Estimates for ideal, clean interfaces

| crystal | functional | remark | work of separation [J/m²] |
|---|---|---|---|
| Cmcm Zr3AlN(021) on P4/mbm Nb3B2(100) | ML-predicted r²SCAN+rVV10 | - | 4.3 |
| cubic LiGa (111) deposited on cubic gallium phosphide (111)A | ML-predicted r²SCAN+rVV10 | this method failed a lab check: work of separation | 1.4 |
| C2/m BiSe2(10-1) on Immm Rb2PtS2(011) | ML-predicted r²SCAN+rVV10 | - | 0.6 |
| P63mc AlN(10-10) on I4/mmm Rb2CaH4(001) | ML-predicted r²SCAN+rVV10 | - | 0.6 |
| hexagonal titanium (0001) deposited on hexagonal potassium phosphide (101̄0) | ML-predicted r²SCAN+rVV10 | this method failed a lab check: work of separation | 1.1 |
| cubic MgCu₂ (111) deposited on silica (101) [I4̄2d] | ML-predicted r²SCAN+rVV10 | this method failed a lab check: work of separation | 2.6 |
| cubic zinc telluride (110) deposited on tetragonal iron trigallide (001) | ML-predicted r²SCAN+rVV10 | - | 1 |
| hexagonal trititanium aluminide (0001) deposited on orthorhombic lanthanum ferrite (110) | ML-predicted r²SCAN+rVV10 | this method failed a lab check: work of separation | 3.1 |
| cubic ZrRu (110) deposited on cubic LuIr₂ (110) | ML-predicted r²SCAN+rVV10 | - | 4.3 |
| orthorhombic yttrium monosilicide (111) deposited on hexagonal molybdenum monocarbide (101̄0) | ML-predicted r²SCAN+rVV10 | - | 3.2 |
| hexagonal Pt₂B (0001) deposited on cubic cesium (110) | ML-predicted r²SCAN+rVV10 | - | 1.4 |
| rhombohedral sodium yttrium sulfide (0001) deposited on triclinic HZO (101) [baddeleyite (-101)] | ML-predicted r²SCAN+rVV10 | - | 0.6 |